Machine-learning estimates, not calculations

Hf at a Zn site next to a F atom at an interstitial site in zincite (ZnO) was studied in ML-estimated HSE06, where its binding energy evaluated at the valence band's top equals 0.39 eV.
Within ML-predicted HSE06, the nearest-neighbour pair of one Li atom in an interstitial position and the Hf-on-Al substitution in 2H-AlN is found to have a binding energy (positive if they attract) (Hf_Al(0) + Li_i(-1) → Hf_Al–Li_i(-1)) of 1.7 eV.
Within surrogate HSE06, an extra Li atom between lattice sites in the first coordination shell of the Fe-on-Si substitution in β-Si3N4 is found to have a E_B (neutral) of 4.97 eV.
Within ML-predicted HSE06, the 1NN complex of P on the O sublattice with Ba occupying one Sr site in antiferrodistortive SrTiO3 is found to have a complex binding energy for total charge +1 of -0.09 eV.
Within ML-HSE06, a complex of magnesium on the zinc site and a tungsten atom occupying a zinc site in InGaZnO4 (P2/m) (an ordered alloy) is found to have an energy gain upon Mg_Zn(0) + W_Zn(+1) → Mg_Zn–W_Zn(+1) of 0 eV.
Within ML-predicted HSE06, the Ba_La-H_i complex in hexagonal La2O3 (P-3m1) is found to have a binding energy in the neutral charge state of 4.62 eV.
Within ML-predicted HSE06, the Br-on-As substitution in the first coordination shell of Nb substituting for Ga in In0.5Ga0.5As, with In and Ga in alternate (001) planes (the real alloy is mostly random) is found to have a binding energy evaluated at the valence band's top of -0.39 eV.
Cl on the O sublattice paired with Be at a site normally held by Al at nearest-neighbour distance in α-Al2O3 was studied in ML-HSE06, where its binding energy (positive if they attract) (between neutral defects) equals 8.47 eV.
A nearest-neighbor pair of a missing Zn atom and Br at a Se site in zinc-blende ZnSe was studied in ML-predicted HSE06, where its binding energy (positive if they attract) (Fermi level at the valence band's top) equals 0.58 eV.
A nearest-neighbor pair of a Co_i interstitial and a vacant C site in diamond (C) was studied in estimated HSE06, where its equilibrium binding energy at the valence band's top equals 2.76 eV.
Within ML-predicted HSE06, the Zr_Al-Fe_i complex in zinc-blende AlAs (F-43m) is found to have a binding energy with pair and constituents neutral of 0.45 eV.
An extra Be atom between lattice sites with substitutional Te on the Ge site as its nearest neighbour in diamond-cubic Ge was studied in surrogate HSE06, where its binding energy (positive if they attract) (Te_Ge(+2) + Be_i(0) → Te_Ge–Be_i(+2)) equals 0.56 eV.
Within ML-predicted HSE06, Be on Ti's site next to Mn on Ti's site in rutile TiO2 is found to have a reaction energy gain for Be_Ti(+1) + Mn_Ti(+2) → Be_Ti–Mn_Ti(+3) of 0.22 eV.
Interstitial Be and In on the Si sublattice side by side in 4H-SiC (P63mc) was studied in estimated HSE06, where its neutral-state association energy equals 2.23 eV.
Within ML-HSE06, the Cd_Zr-Ta_Zr complex in monoclinic ZrO2 is found to have a binding energy (positive if they attract) (Cd_Zr(-2) + Ta_Zr(+1) → Cd_Zr–Ta_Zr(-1)) of 0.55 eV.
The N_O-Y_Zr complex in HfZrO4 (Pc) (an ordered alloy) was studied in ML-estimated HSE06, where its binding energy in the neutral charge state equals 1.52 eV.